{"formula": "Ru3Ag in contact with Al2O3", "xc": "ML-r²SCAN", "remark": "a learned potential made the glass", "unrelaxed work of adhesion [J/m²]": 0.88}
{"formula": "YMg16SiO14", "sg": "P31m", "xc": "ML-r²SCAN", "modulus of elasticity in shear [GPa]": 60}
{"formula": "NbN/AlGaAs2(001) Schottky junction", "xc": "ML-r²SCAN", "interfacial energy [J/m²]": 0.28}
{"formula": "amorphous SiO2/HfO2 gate stack with 75% Ti–25% C oxide dipole layer", "xc": "ML-r²SCAN", "remark": "a learned potential made the glass; this method failed a lab check; the HfO2 is largely crystalline", "threshold voltage shift [V]": -0.165}
{"formula": "ScIr/4H-SiC(000-1) Schottky junction", "xc": "ML-r2SCAN with HSE06 band edges", "remark": "this method failed a lab check", "electron injection barrier [eV]": 1.75}
{"formula": "LiNbSiO4", "sg": "P4122", "case": "(1 1 0) slab", "xc": "ML-r²SCAN", "surface energy per unit area [J/m²]": 1.21}
{"formula": "BaNi2(VO4)2", "sg": "R-3", "xc": "ML-r²SCAN", "ΔEf [eV/atom]": -2.38}
{"formula": "Ac2Ge6Bi4Te15", "sg": "P-1", "xc": "ML-r2SCAN+D4", "predicted bandgap energy [eV]": 0.94}
{"formula": "ML ZrSe2 supported on Cu3Au(111)", "xc": "ML-r2SCAN+rVV10", "rigid work of separation [J/m²]": 0.89}
{"formula": "CsRbMnBr4", "sg": "Cc", "case": "(1 0 0) slab, from the bulk band edges", "xc": "ML-r2SCAN+U+rVV10", "ionisation energy [eV]": 6.03}
{"formula": "Ti5Al2C3(0001) on MgCl2(0001)", "xc": "ML-r2SCAN+rVV10", "remark": "this method failed a lab check", "work of separation [J/m²]": 0.39}
{"formula": "MgLa3Ni2N4", "sg": "Amm2", "xc": "ML-GGA-PBEsol", "K0 [GPa]": 130}
{"formula": "MnPd(001) on NaCl(100)", "xc": "ML-r2SCAN+rVV10", "remark": "this method failed a lab check", "work of separation [J/m²]": 0.48}
{"formula": "ML BiOCl supported on WSi2(110)", "xc": "ML-r2SCAN+rVV10", "rigid work of separation [J/m²]": 0.50}
{"formula": "glassy Sc28Y16.4O33.3N22.2", "xc": "ML-r2SCAN with HSE06's shift", "remark": "a learned potential made the glass; this method failed a lab check", "predicted Tauc optical gap [eV]": 3.31}
{"formula": "BiMgGaS4", "sg": "I4mm", "xc": "ML-r²SCAN", "clamped-ion permittivity ε∞ computed with the r2SCAN functional": 7.30}
{"formula": "GdCdTiSbO7", "sg": "Imma", "xc": "ML-r²SCAN", "mean linear CTE at 300 K [10⁻⁶/K]": 7.6}
{"formula": "Ni4PtAl5", "sg": "P4/mmm", "case": "(1 0 0) slab", "xc": "ML-r²SCAN", "surface energy per unit area [J/m²]": 2.23}
{"formula": "SrYAgSe3", "sg": "C2/m", "case": "(0 1 0) slab, from the bulk band edges", "xc": "ML-r2SCAN+rVV10", "ionisation energy [eV]": 4.35}
{"formula": "barium zirconium selenide (BaZrSe3)", "sg": "Pnma", "case": "Se_i diffusion, path: the easiest", "xc": "ML-HSE06 on a learned potential's paths", "activation barrier for hopping [eV]": 0.29}
{"formula": "Y4MgPt5", "sg": "P4/mmm", "xc": "ML-r²SCAN", "plasma frequency [eV]": 5.82}
{"formula": "Li2PbGeO4", "sg": "Pmn21", "case": "(001) surface", "xc": "ML-r²SCAN", "surface energy per unit area [J/m²]": 0.50}
{"formula": "Bi3GaSn2Se8", "sg": "C2/m", "case": "C on Bi's site", "xc": "ML-r2SCAN+rVV10 with HSE06 band edges", "remark": "further charges may be stable", "acceptor level (1-/0) above Ev [eV]": 0.07}
{"formula": "crystalline Cd in contact with ZrO2, with 2 interfacial O atoms per nm²", "xc": "ML-r²SCAN", "remark": "a learned potential made the glass; this method failed a lab check", "gate electrode EWF [eV]": 4.58}